Surrogate-model predictions

3C-SiC (F-43m), Be on Si's site next to interstitial H | ML-HSE06 | binding energy of the complex (neutral defects, positive = bound): 3.87 eV